Q: What does ML-GW (G0W0@HSE06) give for CuHgB4O8 (P321, no. 150)?
A: The estimated band gap is 4.70 eV.

Task: estimate the ML-hybrid DFT (HSE06) result for MnTi4SnO12 (Cmmm).
Answer: estimated band gap 2.60 eV